Compound	Symmetry	Case	Functional	Remark	Result
CaGa	Cmcm	-	ML-r²SCAN	-	phonon-limited resistivity at 300 K 41.6 μΩ cm
PdS2 monolayer contacted by NiSi2 (110)	-	-	ML-r2SCAN+rVV10 with HSE06 band edges	this method failed a lab check	electron barrier 0.68 eV
amorphous In60P6Se11S23	-	-	ML-r2SCAN with HSE06's shift	a learned potential made the glass; this method failed a lab check	estimated Tauc gap 0.50 eV
EuMn3AlSi2Pd2	R-3m	-	ML-r²SCAN	-	plasma frequency 2.49 eV
Y7Zn3C2	Cmmm	-	ML-r²SCAN	-	plasma frequency 2.05 eV
amorphous Sr45Si29La26 oxide	-	-	an ML model of a learned potential	-	density 4.53 g/cm³
La3AlN	P63/mmc	neutral N vacancy, N-rich growth conditions	ML-r²SCAN	-	defect formation energy 3.86 eV
TiTl2GeO7	P21	substitutional Pd impurity at the Tl site, under the most favorable growth conditions for the defect	ML-r2SCAN with HSE06 band edges	further charges may be stable	formation energy with Fermi level in mid gap 0.43 eV
Si0.40625Ge0.59375/Si0.5Ge0.4375Sn0.0625 on Ge(110)	-	-	ML-HSE06 + SOC	this method failed a lab check	hole barrier from the first layer into the second 0.03 eV
Mg3Si6As8	R-3m	-	ML-r²SCAN	-	electronic permittivity by r2SCAN 9.9
RuNi2Sn2	I4/mmm	(101) surface	ML-r²SCAN	-	surface energy 1.31 J/m2
(104) ZnP3O9 surface	P4/mmm	-	ML-r²SCAN	-	work function 7.14 eV
Ca3La14Y7O30	I4/mmm	-	ML-r²SCAN	-	phonon-limited resistivity at 300 K 54 μΩ cm
a-B2Ca2O5 deposited on Si	-	-	ML-r2SCAN with hybrid band edges	a learned potential made the glass; this method failed a lab check	electron barrier 2.16 eV
BaZnOTe	P63mc	-	ML-r²SCAN	-	hole mass 0.75 m_e
LuB2/SiGe (100) Schottky contact	-	-	ML-r2SCAN with HSE06 band edges	this method failed a lab check	electron barrier 0.48 eV
P4/mbm YB4 (001) deposited on Pnma SrHfO3 (010)	-	-	ML-r2SCAN+rVV10 with HSE06 band edges	this method failed a lab check	electron barrier 1.87 eV
Al4GeC4	P63mc	-	ML-r²SCAN	-	mean linear thermal expansion at 300 K 4.9 ppm/K
Cu3InO3	P-1	-	ML-r²SCAN	-	phonon-limited resistivity at 300 K 50 μΩ cm
K3Be2Tl5Cl14	Pnma	-	ML-HSE	-	estimated band gap 4.13 eV
HgCrO4 (mercuric chromate)	Cmcm	-	ML-r²SCAN	-	static permittivity 10.8
MgH2	Pnma	-	ML-HSE	-	estimated band gap 4.47 eV
Pt/O-terminated diamond (111) Schottky contact	-	-	ML-r²SCAN	-	interface energy -0.22 J/m²
SrGdTiCrO6	P21	-	ML-r2SCAN+U	without LO-TO splitting	top optical phonon 783 cm-1
Ra6Mo2O11	I-4	-	ML-r²SCAN	-	energy of formation -2.61 eV/atom
bilayer Nb2AgSe4	-	-	ML-r2SCAN+rVV10	this method failed a lab check	work of separation 0.413 J/m²
Sr3SnO4	Pmn21	-	ML-r²SCAN	-	electronic permittivity by r2SCAN 4.14
a-Sb26Si12Se62	-	-	ML-r2SCAN+D3	a learned potential made the glass	formation energy -0.27 eV/atom
Sr5NbAs5	Pbcm	Sr_i migration, ion charge: 2, path: the easiest	ML-HSE06 on a learned potential's paths	-	migration barrier 0.49 eV
NaLiRuF6	P-31c	-	ML-r²SCAN	-	hole mass 29.4 m_e
bilayer GaSnS	-	-	ML-r2SCAN+rVV10	this method failed a lab check	work of separation 0.275 J/m²
Y4IrSi5O18	P1	-	ML-HSE	-	estimated band gap 2.36 eV